Estimated by a model fitted to DFT

Fe(110) on Li-ended γ-LiAlO2-structured LiAlO2(101)
functional: ML-estimated r2SCAN+rVV10
remark: this method failed a lab check: a work of adhesion's change between two substrates
W_sep: 1 J/m2

Im-3m W(111) on Pm-3m NbIr3(110)
functional: ML-estimated r2SCAN+rVV10
W_sep: 6.52 J/m2

R-3c IrF3(0001) on R-3c CaCO3(0001)
functional: ML-estimated r2SCAN+rVV10
W_sep: 0.88 J/m2

NiAl(110) on Pb-ended tetragonal perovskite-structured PbTiO3(100)
functional: ML-estimated r2SCAN+rVV10
remark: this method failed a lab check: a work of adhesion's change between two substrates
W_sep: 1.1 J/m2

orthorhombic PtGe(001) deposited on trigonal Ag2BaS2(0001)
functional: ML-estimated r2SCAN+rVV10
remark: this method failed a lab check: work of separation
W_sep: 1.13 J/m2

rhombohedral Sb(0001) deposited on tetragonal MgH2(100)
functional: ML-estimated r2SCAN+rVV10
remark: this method failed a lab check: work of separation
W_sep: 0.2 J/m2

cubic CoSi2(111) deposited on hexagonal Na3P(10-10)
functional: ML-estimated r2SCAN+rVV10
remark: this method failed a lab check: work of separation
W_sep: 1.13 J/m2

α-MoGe2(001) deposited on tetragonal BPO4(100)
functional: ML-estimated r2SCAN+rVV10
remark: this method failed a lab check: work of separation
W_sep: 0.54 J/m2

Os(0001) on anti-rutile-structured Ti2N(111)
functional: ML-estimated r2SCAN+rVV10
remark: this method has passed no lab check, and failed one on pairs that react
W_sep: 4.16 J/m2

hexagonal PtSn(10-10) deposited on tetragonal Cu2S(100)
functional: ML-estimated r2SCAN+rVV10
remark: this method failed a lab check: work of separation
W_sep: 1.06 J/m2

tetragonal Pd4Se(001) deposited on tetragonal Cu2WS4(001)
functional: ML-estimated r2SCAN+rVV10
remark: this method failed a lab check: work of separation
W_sep: 1.41 J/m2

fcc Co(100) deposited on tetragonal W5Si3(100)
functional: ML-estimated r2SCAN+rVV10
W_sep: 3.18 J/m2

hexagonal ZrNi3(10-10) deposited on AlB2-type YSi2(11-20)
functional: ML-estimated r2SCAN+rVV10
W_sep: 3.38 J/m2

rhombohedral Y2C(0001) deposited on cubic LuMg(110)
functional: ML-estimated r2SCAN+rVV10
W_sep: 1.9 J/m2

hexagonal WC(10-11) deposited on rhombohedral Ge4As2Te7(0001)
functional: ML-estimated r2SCAN+rVV10
remark: this method failed a lab check: work of separation
W_sep: 1.7 J/m2

cubic NbC(100) deposited on tetragonal InGaSb2(100) [zincblende (110)]
functional: ML-estimated r2SCAN+rVV10
remark: this method failed a lab check: work of separation
W_sep: 0.69 J/m2

cubic FeNi3(100) deposited on cubic ZnS(100)
functional: ML-estimated r2SCAN+rVV10
remark: this method failed a lab check: work of separation
W_sep: 2.54 J/m2

cubic HoTe(100) deposited on hexagonal NbSe2(0001)
functional: ML-estimated r2SCAN+rVV10
W_sep: 1.08 J/m2

delafossite PtCoO2(0001) deposited on tetragonal Sn(110)
functional: ML-estimated r2SCAN+rVV10
W_sep: 4.05 J/m2

fcc Au(111) deposited on orthorhombic PtF4(100)
functional: ML-estimated r2SCAN+rVV10
remark: this method failed a lab check: work of separation
W_sep: 1.05 J/m2

hexagonal Sc5Ge3(0001) deposited on hexagonal Pm(0001)
functional: ML-estimated r2SCAN+rVV10
W_sep: 2.36 J/m2

WC-type ZrTe(11-20) deposited on cubic Si(110)
functional: ML-estimated r2SCAN+rVV10
remark: this method failed a lab check: work of separation
W_sep: 1.79 J/m2

fcc Au(110) deposited on orthorhombic Ag2SeO4(011)
functional: ML-estimated r2SCAN+rVV10
remark: this method failed a lab check: work of separation
W_sep: 1.22 J/m2

bcc Nb(110) deposited on trigonal Ho2O2Se(0001)
functional: ML-estimated r2SCAN+rVV10
remark: this method failed a lab check: work of separation
W_sep: 2.07 J/m2

La(111) on YF3(001) (β-YF3 structure)
functional: ML-estimated r2SCAN+rVV10
remark: this method failed a lab check: a work of adhesion's change between two substrates
W_sep: 1.1 J/m2

Sn(100) on TiO2(100) (rutile structure)
functional: ML-estimated r2SCAN+rVV10
remark: this method failed a lab check: a work of adhesion's change between two substrates
W_sep: 0.48 J/m2

W(110) on LaInO3(001) (orthorhombic perovskite structure)
functional: ML-estimated r2SCAN+rVV10
remark: this method failed a lab check: a work of adhesion's change between two substrates
W_sep: 2.75 J/m2

tetragonal HfO2(101) deposited on trigonal CaMg2N2(0001)
functional: ML-estimated r2SCAN+rVV10
W_sep: 1.77 J/m2

hexagonal Ta2GaC(0001) deposited on AlB2-type YbSi2(11-20)
functional: ML-estimated r2SCAN+rVV10
W_sep: 3.43 J/m2

cubic V3Si(111) deposited on cubic CoSi2(111)
functional: ML-estimated r2SCAN+rVV10
W_sep: 5.04 J/m2

hexagonal Nb3Te4(10-10) deposited on cubic Cu3NbS4(100)
functional: ML-estimated r2SCAN+rVV10
remark: this method failed a lab check: work of separation
W_sep: 1.06 J/m2

F-43m ZnTe(110) on Fm-3m Xe(110)
functional: ML-estimated r2SCAN+rVV10
W_sep: 0.19 J/m2